Formula & Symmetry & System & Theory & Remark & Result \\
\hline
In₂Y₄N & I4/mmm & - & ML-PBEsol & - & K0 70 GPa \\
Na₂SbAsO₆ & Imma & - & ML-r2SCAN & - & E_form -1.7 eV/atom \\
LuSi deposited on InGaAs₂(001) & - & - & ML-r2SCAN & - & interfacial energy -0.3 J/m² \\
InLa₂Te & R3̄m & (0001) facet & ML-r2SCAN+rVV10 & - & work function φ 4.1 eV \\
lead monoxide (PbO) & Fm3̄m & O diffusion via vacancies, ion charge: -2, path: the easiest & ML-r2SCAN+rVV10 on a learned potential's paths & - & activation barrier for hopping 0.8 eV \\
HgAg₄Si₂O₇ & Cc & (110) facet & ML-r2SCAN & - & surface formation energy 0.5 J/m² \\
CuAu(101) in contact with Mo-terminated Mo₃Si(001) (A15 type) & - & - & ML-r2SCAN+rVV10 & this method failed a lab check & W_sep 3.1 J/m² \\
amorphous Ag5Se54Te41 & - & - & ML-r2SCAN+rVV10 & a learned potential made the glass & Young modulus 19 GPa \\